1. Cd5Sn7Te2S22 (space group C2): ML-r2SCAN and r2SCAN+rVV10 low-frequency dielectric constant 15.5
2. TaNb₂WTe₈ (space group Imm2, No. 44): ML-r2SCAN+rVV10 shear modulus 24.9 GPa